Machine-learning estimates, not calculations

| Compound | Symmetry | System | Functional | Remark | Result |
|---|---|---|---|---|---|
| monoclinic HfO2 | P21/c | Te at a site normally held by O immediately neighbouring an interstitial N atom | surrogate HSE06 | shallow levels aren't counted | +4/+3 ionization level above the VBM 1.15 eV |
| rutile TiO2 | P42/mnm | substitutional Ca on the Ti site as a nearest neighbour of one Ga atom in place of a host Ti atom | surrogate HSE06 | shallow levels aren't counted | transition level above valence band (0/-1) 0.41 eV |
| bulk hexagonal BN | - | complex of a C atom occupying a N site and Lu substituting for B | estimated HSE06 | shallow levels aren't counted | location of ε(+2/+1) above the valence band edge 0.26 eV |
| 4H-SiC | - | Bi_Si-Sc_Si complex | surrogate HSE06 | shallow levels aren't counted | energy of the 0/-2 transition above the valence band top 2.77 eV |
| α-Al2O3 | - | Br_O-O_i pair | surrogate HSE06 | shallow levels aren't counted | +3/+2 ionization level above the VBM 0.34 eV |
| bixbyite In2O3 | - | Cr atom at an interstitial site next to interstitial Fe | ML-estimated HSE06 | shallow levels aren't counted | ε(+3/+2) − E_V 1.47 eV |
| β-Si3N4 | - | nearest-neighbour pair of Lu on the Si sublattice and the Si_N substitutional defect | ML-estimated HSE06 | shallow levels aren't counted | ε(+3/+2) above the valence band maximum 1.29 eV |
| HfZrO4 | Pc | N_O-Y_Hf complex, an ordered alloy | ML-estimated HSE06 | shallow levels aren't counted | +1/0 ionization level above the VBM 1.98 eV |